{"formula": "NbPt2/GaSb (100) metal-semiconductor junction", "xc": "ML-r²SCAN", "specific interface energy γi [J m-2]": 0.69}
{"formula": "Ba12Hf12Sn2O39", "sg": "Fm-3m", "xc": "ML-PBE0", "static dielectric constant": 33.5}